{"compound": "a-S-Se-Zr (22 at.% Se and 4 at.% Zr, balance S)", "method": "ML-DFT (r2SCAN)", "remark": "a learned potential made the glass", "dielectric constant κ (static)": 5.69}
{"compound": "LiO4Sn3", "space_group": "No. 221", "method": "ML-r2SCAN+U", "estimated band gap E_g [eV]": 0.00}
{"compound": "Na2Cd2Te3O12", "space_group": "P21/c", "method": "ML-DFT (r2SCAN)", "hole effective mass m_h* [m₀]": 5.9}
{"compound": "BaClHO", "space_group": "No. 62", "method": "ML-DFT (r2SCAN)", "high-frequency relative permittivity": 2.84}
{"compound": "a-Ge-Te-Se (44 at.% Te and 6 at.% Se, balance Ge)", "method": "ML-hybrid DFT (HSE06)", "remark": "a learned potential made the glass", "estimated E_g (without band tails) [eV]": 1.27}
{"compound": "Ti5Si4(001) on a LaCd(100) substrate", "method": "ML-r2SCAN+rVV10", "remark": "this method failed a lab check", "interface separation energy [J/m^2]": 2.77}
{"compound": "a-SiO2/(Th,Ho)O_x/a-HfO2 (Th:Ho = 75:25 in the interlayer)", "method": "ML-DFT (r2SCAN)", "remark": "a learned potential made the glass; this method failed a lab check; the HfO2 is largely crystalline", "gate threshold voltage shift [V]": -0.364}
{"compound": "Mo2Rh2VW", "space_group": "No. 107", "method": "ML-DFT (r2SCAN)", "compression modulus [GPa]": 274}
{"compound": "NiAl(110)/Zn2V2O7(110)", "method": "ML-r2SCAN+rVV10 with HSE06 band edges", "remark": "this method failed a lab check", "Schottky barrier to the conduction band [eV]": 0.30}
{"compound": "C6Ga2Mg4Mo6Y3", "space_group": "No. 12", "system": "(001)-oriented surface", "method": "an ML model of the study of adsorption in HSE06 (starting from r2SCAN+rVV10's structures)", "CO adsorption energy (HSE06) [eV]": -0.73}
{"compound": "OsAlSiP7", "space_group": "P21", "system": "(100) surface", "method": "ML-DFT (r2SCAN)", "E_vac − E_VBM [eV]": 5.41}
{"compound": "a-SiMgON (30.7 at.% Si, 5 at.% Mg, 60.5 at.% O and 3.9 at.% N)", "method": "ML-DFT (r2SCAN)", "remark": "a learned potential made the glass", "dielectric constant κ (static)": 4.82}
{"compound": "B2BaRh2", "space_group": "No. 139", "system": "vacancy-mediated boron self-diffusion, path: the easiest", "method": "ML-r2SCAN on a learned potential's paths", "diffusion barrier [eV]": 3.50}
{"compound": "ErMn2Si2", "space_group": "No. 139", "method": "ML-r2SCAN, quasi-harmonic to first order", "r²SCAN orientation-averaged coefficient of linear thermal expansion at 300 K [ppm/°C]": 9.8}
{"compound": "P-62m Pt2Ge(10-11) on P42/mnm ZnF2(110)", "method": "ML-r2SCAN+rVV10 with HSE06 band edges", "remark": "this method failed a lab check", "Schottky barrier to the conduction band [eV]": 1.66}
{"compound": "a-Si0.9Hf0.1O2/InGaP2 interface", "method": "ML-r2SCAN with hybrid band edges", "remark": "a learned potential made the glass; this method failed a lab check", "electron tunneling barrier [eV]": 3.81}